A fitted model's guesses (not simulated directly):

With ML-DFT-r2SCAN, we obtain for a neutral Se vacancy in AgIn2AsSe2 in I-4m2 (Se-rich) a ΔE_f of 2.32 eV. With ML-DFT-r2SCAN, we obtain for crystalline NbZr/a-ZrO2, with 2 O/nm² at the interface (remark: a learned potential made the glass) an unrelaxed work of separation of 3.82 J m⁻².